Surrogate-model predictions for known or invented materials (not first-principles results):

With ML-r2SCAN, we obtain for the (010) surface of Sr2In2O5 (Ima2) a surface energy σ of 1.2 J/m^2.
With ML-r2SCAN, we obtain for a (10-10) slab of hexagonal NbLaBaO5 (P63/mmc) a surface energy σ of 0.7 J/m^2.
Calculations on a (001) slab of monoclinic Cr2ThRb3Ge2Cl13 (Pm) with ML-r2SCAN+rVV10 yield a surface energy σ of 0.2 J/m^2.
With ML-r2SCAN, we obtain for a (001) slab of tetragonal Sc9Si (I41/a) a surface energy σ of 1.2 J/m^2.
With ML-r2SCAN, we obtain for the (100) surface of Mg6Si2GeO12 (P21/c) a surface energy σ of 1.2 J/m^2.
Calculations on the (001) surface of Rb2Ti2W5O10 (I4/mmm) with ML-r2SCAN yield a surface energy σ of 0.3 J/m^2.
Calculations on a (001) slab of tetragonal NiCoScSi2 (I-4m2) with ML-PBEsol yield a surface energy σ of 2.0 J/m^2.
Calculations on the (10-1) surface of Fe2CoNi2 (P1) with ML-r2SCAN yield a surface energy σ of 2.5 J/m^2.
Calculations on a (0001) slab of hexagonal GaRuThH2 (P63/mmc) with ML-r2SCAN yield a surface energy σ of 1.3 J/m^2.
Calculations on a (001) slab of orthorhombic AcLi2KSb2 (Fddd) with ML-r2SCAN yield a surface energy σ of 0.4 J/m^2.
With ML-r2SCAN, we obtain for a (10-13) slab of hexagonal ordered Mg0.5Hg1.5In (P-6m2) a surface energy σ of 0.4 J/m^2.
Calculations on a (20-1) slab of monoclinic Ga2Mn2Cu2Cs4Se5O3 (C2) with ML-r2SCAN yield a surface energy σ of 0.3 J/m^2.
Calculations on a (113) slab of orthorhombic CdCu2SiTe2S2 (Fmm2) with ML-r2SCAN yield a surface energy σ of 0.4 J/m^2.
With ML-r2SCAN+rVV10, we obtain for a (100) slab of cubic Pt2Mo4N (Fd-3m) a surface energy σ of 3.0 J/m^2.
Calculations on a (21-31) slab of hexagonal Pd3Al2Sc3 (P-62m) with ML-r2SCAN yield a surface energy σ of 1.5 J/m^2.
With ML-r2SCAN+rVV10, we obtain for a (112) slab of tetragonal GaBe2LiSe4 (I-4) a surface energy σ of 0.7 J/m^2.
With ML-r2SCAN, we obtain for a (001) slab of triclinic ThSc8La7O24 (P-1) a surface energy σ of 1.2 J/m^2.
With ML-r2SCAN, we obtain for a (10-13) slab of trigonal MgSrBa2Si2O8 (P-3m1) a surface energy σ of 1.1 J/m^2.
With ML-r2SCAN, we obtain for a (102) slab of tetragonal Be2LiBS4 (I-4) a surface energy σ of 0.6 J/m^2.
With ML-r2SCAN, we obtain for a (10-11) slab of hexagonal In2CoSr2As3 (P-6m2) a surface energy σ of 0.7 J/m^2.
With ML-r2SCAN, we obtain for a (10-10) slab of hexagonal TaSn2LiAs2S2 (P63mc) a surface energy σ of 0.4 J/m^2.
Calculations on the (013) surface of Lu2Pt2Ga (Immm) with ML-r2SCAN yield a surface energy σ of 1.4 J/m^2.
Calculations on a (1-20) slab of triclinic Zr3Gd4O12 (P1) with ML-r2SCAN yield a surface energy σ of 1.1 J/m^2.
Calculations on a (001) slab of tetragonal RhMn2 (I4/mmm) with ML-r2SCAN yield a surface energy σ of 1.8 J/m^2.